# Estimates from a network trained on simulations (not first-principles results)

[ML-HSE06 on a learned potential's paths] Mg₄Nb₂O₉ (P3̄c1, trigonal), oxygen vacancy (V(O)) diffusion, ion charge: -2, path: the easiest: migration barrier = 1.11 eV
[ML-r²SCAN on a learned potential's paths] Dy₄O₄(BO₃)Cl (P2₁/c, monoclinic), boron vacancy (V(B)) diffusion, ion charge: 2, path: the easiest: migration barrier = 2.48 eV
[ML-r²SCAN on a learned potential's paths] CaTiO₃ (Pm3̄m, cubic), interstitial calcium diffusion, ion charge: 2, path: the easiest: migration barrier = 0.84 eV
[ML-r²SCAN on a learned potential's paths] ScOF (R3̄m, rhombohedral), fluorine vacancy (V(F)) diffusion, ion charge: -1, path: the easiest: migration barrier = 0.62 eV
[ML-r²SCAN on a learned potential's paths] Ac₃YO₆ (R3̄, rhombohedral), interstitial actinium diffusion, ion charge: 3, path: the easiest: migration barrier = 1.18 eV
[ML-r²SCAN on a learned potential's paths] Al₅GeTe₄ (I4/m, tetragonal), interstitial tellurium diffusion, path: the easiest: migration barrier = 0.46 eV
[ML-HSE06 on a learned potential's paths] HgRu₂O₆ (P3̄1m, trigonal), mercury vacancy (V(Hg)) diffusion, ion charge: 2, path: the easiest: migration barrier = 1.39 eV
[ML-HSE06 on a learned potential's paths] Ba₃Hg₂Sb₂As₆S₁₂O₇ (Pnma, orthorhombic), sulfur vacancy (V(S)) diffusion, ion charge: -2, path: the easiest: migration barrier = 0.73 eV
[ML-HSE06 on a learned potential's paths] Li₄AgO₃ (Pmmm, orthorhombic), interstitial silver diffusion, ion charge: 2, path: the easiest: migration barrier = 0.37 eV
[ML-r²SCAN on a learned potential's paths] SrSmHoO₄ (Cmcm, orthorhombic), oxygen vacancy (V(O)) diffusion, ion charge: -2, path: the easiest: migration barrier = 0.63 eV
[ML-r²SCAN+U on a learned potential's paths] La₅U₂O₁₂ (C2, monoclinic), lanthanum vacancy (V(La)) diffusion, ion charge: 3, path: the easiest: migration barrier = 2.60 eV
[ML-r²SCAN on a learned potential's paths] Zr3AlO (Pm-3m), O migration by the interstitial mechanism, path: the easiest: migration barrier = 1.26 eV
[ML-r²SCAN on a learned potential's paths] TiSi (Cmcm, orthorhombic), silicon vacancy (V(Si)) diffusion, path: the easiest: migration barrier = 0.62 eV
[ML-r²SCAN on a learned potential's paths] Rb₃NiO₃ (C2/m, monoclinic), oxygen vacancy (V(O)) diffusion, ion charge: -2, path: the easiest: migration barrier = 0.86 eV
[ML-HSE06 on a learned potential's paths] GaAl₃O₆ (P1̄, triclinic), gallium vacancy (V(Ga)) diffusion, ion charge: 3, path: the easiest: migration barrier = 1.62 eV
[ML-r²SCAN on a learned potential's paths] Sr3AlAs3 (Cmce), Al migration by the interstitial mechanism, charge: 2, path: the easiest: migration barrier = 0.78 eV